formula & space group & theory & 450 nm reflectance [%] \\
\hline
Ba$_{2}$SrMg$_{3}$In$_{6}$Ni$_{3}$ & P1, triclinic & ML-r²SCAN & 55.0 \\
V$_{3}$N$_{2}$As & P6$_{3}$/mmc, hexagonal & ML-r²SCAN & 51.6 \\
Hf2MgRh4Bi3 & P-4m2 & ML-r²SCAN & 47.8 \\
YIrAl$_{4}$Br$_{2}$ & P4/mmm, tetragonal & ML-r²SCAN & 34.9 \\
DyCo2Ge2 & I4/mmm & ML-r²SCAN & 40.8 \\
Hf$_{3}$RhIr$_{2}$Al$_{3}$ & P-62m, hexagonal & ML-r²SCAN & 50.9 \\
Y$_{6}$RuIr$_{2}$Pt & R3, rhombohedral & ML-r²SCAN & 47.6 \\
NbCuNi$_{3}$ & P-42m, tetragonal & ML-r²SCAN & 59.9 \\
Ca$_{2}$Sb$_{2}$Te & I4/mmm, tetragonal & ML-r2SCAN+rVV10 & 29.5 \\
V2MnGe & Immm & ML-r²SCAN & 53.2 \\
ZnGaIn & I4mm & ML-r²SCAN & 91.0 \\
MoMnAs$_{2}$ & P2$_{1}$/m, monoclinic & ML-r²SCAN & 46.5 \\
Sc$_{3}$SnC & Pm-3m, cubic & ML-r²SCAN & 41.7 \\
ScPd$_{2}$Sn$_{3}$ & I4/mmm, tetragonal & ML-r²SCAN & 54.9 \\
Sc5HgO2 & Pbam & ML-r²SCAN & 43.6 \\
Dy$_{2}$Tm$_{3}$S$_{6}$ & C2/m, monoclinic & ML-r²SCAN & 5.0 \\
Sr$_{4}$LaY$_{3}$Si$_{16}$Pt$_{16}$ & C2/m, monoclinic & ML-r²SCAN & 41.4 \\
Y$_{2}$Pt$_{8}$As & Amm2, orthorhombic & ML-r²SCAN & 55.1 \\
La$_{4}$Hf$_{6}$Mn$_{3}$Al$_{7}$C & Pmmm, orthorhombic & ML-r²SCAN & 51.4 \\
CsCl-type PrCd & - & ML-r²SCAN & 51.8 \\
Ag$_{5}$La$_{3}$ & I4/mcm, tetragonal & ML-r²SCAN & 49.4 \\
BaHf3Mg2ZnCo9Ru & P4/mmm & ML-r²SCAN & 52.0 \\
Pt5Si3 & C2/c & ML-r²SCAN & 48.0 \\
MnPtRh$_{2}$ & P4/mmm, tetragonal & ML-r²SCAN & 65.4 \\
Sc$_{2}$Cu$_{3}$Ga$_{2}$ & R3m, rhombohedral & ML-r²SCAN & 44.3 \\
Pd$_{5}$Ag$_{2}$Sb & I4/mmm, tetragonal & ML-r²SCAN & 56.8 \\
TiGa$_{6}$Sb & P4/mmm, tetragonal & ML-r²SCAN & 72.3 \\
Ir$_{4}$Zn & I4/m, tetragonal & ML-r²SCAN & 69.3 \\
Zr$_{2}$IrCu & P-42m, tetragonal & ML-r²SCAN & 42.6 \\
La2TiIr3As4 & P-4m2 & ML-r²SCAN & 43.6 \\
ErGa$_{3}$ & Pm-3m, cubic & ML-r²SCAN & 72.4 \\
Mg$_{5}$ZnNb & P4/mmm, tetragonal & ML-r²SCAN & 60.8 \\